Properties predicted by machine learning for possibly hypothetical materials.

ML-r²SCAN+rVV10 with HSE06 band edges run on ordered Cd0.5Zn0.5Te (P-4m2), dysprosium on the cadmium site (DyCd), in the growth environment that most promotes this defect (remark: further charges may be stable) finished: formation energy with Fermi level in mid gap = 1.21 eV
ML-r²SCAN with HSE06 band edges run on Mg3BN3 (P63/mmc), Au on Mg's site, in the growth that favours it most (remark: further charges may be stable) finished: formation energy with Fermi level in mid gap = 3.30 eV
ML-r²SCAN with HSE06 band edges run on ordered Sc0.125Al0.875N (Cm), molybdenum on the nitrogen site (MoN), in the growth environment that most promotes this defect (remark: further charges may be stable) finished: formation energy with Fermi level in mid gap = 4.93 eV
ML-r²SCAN with HSE06 band edges run on Cs9K3Ag12As8 (I41md), As on Cs's site, in the growth that favours it most (remark: further charges may be stable) finished: formation energy with Fermi level in mid gap = 1.67 eV
an ML model of the study of a defect (r²SCAN, against HSE06's band edges, with one trapped carrier's self-interaction removed) run on MgGaAlO4 (P4122), Al vacancy (remark: further charges may be stable) finished: defect's formation energy in mid-gap, under the growth that favours it = 4.58 eV
ML-r²SCAN with HSE06 band edges run on BaTi5O11 (P21/c), N on O's site, in the growth that favours it most (remark: further charges may be stable) finished: formation energy with Fermi level in mid gap = 2.13 eV
ML-r²SCAN+rVV10 with HSE06 band edges run on SiAsTe3 (R-3), tin on the tellurium site (SnTe), in the growth environment that most promotes this defect (remark: further charges may be stable) finished: formation energy with Fermi level in mid gap = 1.26 eV
ML-r²SCAN with HSE06 band edges run on BaB2Se6 (Cmce), antimony on the selenium site (SbSe), in the growth environment that most promotes this defect (remark: further charges may be stable) finished: formation energy with Fermi level in mid gap = 2.06 eV